Every entry in this file is a machine-learned estimate of what the listed functional would return, not a calculated or measured result. Some random noise has been added.

Applied to a defect pair in ZnTe (F-43m) with an extra Fe atom between lattice sites next to a single Ti atom replacing Zn, ML-estimated HSE06 gives the binding energy (energy released when two neutral defects form a neutral pair) as 1.8 eV.
With exchange and correlation described by ML-estimated HSE06, the defect binding energy (pair and separate parts all uncharged, positive means bound) for Na at an interstitial site immediately neighbouring an extra H atom between lattice sites in Cu2O is 1.2 eV.
System: α-Al2O3 containing Mn at a site normally held by Al and the N_O substitutional defect as nearest neighbours; functional: ML-estimated HSE06; complex binding energy (sum of the two neutral formation energies minus that of the neutral pair): 1.21 eV.
For reference, the ML-estimated HSE06 pair binding energy (energy of the isolated neutral defects minus that of the neutral pair) for Bi substituting for O with Sc at an interstitial site as its nearest neighbour in hexagonal La2O3 is 3.0 eV.
In this work, the binding energy for the nearest-neighbour pair of Zr on the Hf sublattice and one Cr atom in an interstitial position in polar orthorhombic HfO2 (remark: all defects neutral) at the ML-estimated HSE06 level is 0.8 eV.
